Provenance: each value below was estimated by a machine-learned model emulating the named method, and none was calculated or measured. Some random noise has been added.

System: interstitial N placed at the TaMoN (relaxed from COD 1525430)-on-Si(001) interface (remark: an idealized interface); functional: estimated r2SCAN; interface segregation energy (lowest-energy interface site minus semiconductor bulk site): about -2.92 eV.
The complex binding energy for neutral pair from neutral constituents (energy cost of separating the pair) for a nearest-neighbor Zn_Ge–Ta_Ge pair in Ge (germanium), according to estimated HSE06, is 0.8 eV.
For Ir(111) on Pt-ended delafossite-type PtCoO2(0001) with S at 0.57 monolayer coverage trapped beneath the film (remark: this method has passed no lab check, and failed one on pairs that react), we find the estimated r2SCAN+rVV10 relaxed separation work to be about 2.8 J/m².
For Mg on a host lattice site at the junction of Cd and SiGe(110) (remark: an idealized interface), the estimated r2SCAN interfacial dopant segregation energy is -1.4 eV.
The entry for the Si–Si complex (Si_Al–Si_O) in rhombohedral LaAlO3 records the estimated HSE06 binding energy (> 0 is attractive) for neutral pair from neutral constituents as 3.0 eV.
Question: For Cu(001) deposited over 9.5e14 C atoms per square centimetre on rock salt-type ZrN(001) (remark: this method has passed no lab check, and failed one on pairs that react), what is the relaxed work of adhesion in estimated r2SCAN+rVV10? Answer: about 2.0 J/m².
We report the estimated HSE06 binding energy for neutral defects (energy released on pairing) for C on Si's site next to Cd on Si's site in zinc-blende SiGe (F-43m, an ordered alloy) as 0.2 eV.
This section concerns the Pt–Sr complex (Pt$_\text{Ga}$–Sr$_\text{Ga}$) in zinc-blende GaAs, whose binding energy of the complex (energy cost of separating the pair) for neutral pair from neutral constituents in estimated HSE06 is about 0.6 eV.
For Mo3Si on Ge(111) with N occupying one Ge site at the interface (remark: an idealized interface), the segregation energy (negative when the best interface site is more stable than a site inside the semiconductor) at the estimated r2SCAN level of theory is about -2.63 eV.
For the Cu3Au(111)/rhombohedral trifluoride-type AlF3(10-10) boundary decorated with H at 0.20 monolayer coverage (remark: this method failed a lab check: a work of adhesion's change between two substrates), the work of separation at the estimated r2SCAN+rVV10 level of theory is about 0.1 J/m².
Within the estimated r2SCAN+rVV10 approximation, the relaxed adhesion energy (work per area to split the interface, minimized over which surface keeps the impurity) for rhombohedral trifluoride-type AlF3(11-20) covered first with 5.8 atoms/nm² of H and then with Au(111) (remark: this method failed a lab check: a work of adhesion's change between two substrates) takes the value 0.38 J/m².
This section concerns the (Sr_Cu–Scᵢ) defect complex in Cu₂O (Pn3̄m, #224), whose E_b (neutral pair from neutral constituents, energy cost of separating the pair) in estimated HSE06 is 1.2 eV.
For the association energy (neutral defects, energy released on pairing) for interstitial Cr next to interstitial S in monoclinic ZrO2 (P21/c), the estimated HSE06 value is 3.4 eV.
